Estimates, from a fitted model

ML-estimated band-gap energy [eV]:
AlAgHg₂S₄, 1.7
Sc₂IF₉, 4.3
Mo₀.₂W₀.₈O₂, 1.0
Cu₆PSe₅Cl, 1.7
Na₀.₆K₀.₄ScO₂, 5.7
Ga₀.₉₇Sm₀.₀₃Se, 2.1
Eu₃V₆Si₂B₃O₂₈, 2.9
Ag₂Cd₀.₂₅Ba₀.₇₅SiS₄, 2.5
Hf0.96Sn0.04O2, 5.8
KCeGeSe₀.₁S₃.₉, 2.5
K0.5Na5.5CdSe4, 2.6
Mg3As0.8Sb0.2N, 1.2
Cu₃NbS₃.₈₉Se₀.₁₁, 2.6
Zn2Hg9Te11, 0.14
NaFe(Te₂O₅)₂, 2.6
R-3m Bi2Sn3Se6, 0.41
Mg₂PbI₆, 3.3
Cu₂MnGe₀.₉₅Si₀.₀₅Se₄, 1.6
Pb₀.₉₅I₂Pt₀.₀₅, 2.1
Bi₀.₆₆Dy₀.₃₄VO₄, 2.6
Co2HCl5, 3.7
KLaSnS₄, 2.7
La₂NiPO₆, 3.5
TlAsPbO₄, 3.3
Nb3In2N7, 1.6
Ge₀.₇Sn₀.₃V₄Se₈, 0.28
Li₀.₁K₁.₉SmF₅, 9.5
Cu₀.₀₂Ag₁.₉₈S, 1.2
Cs₂SeI₆, 1.3
Co(GeP)₃, 0.9
Rb₃La₀.₉₉Ce₀.₀₁As₂O₈, 5.3
Nb₂As₃I, 0.61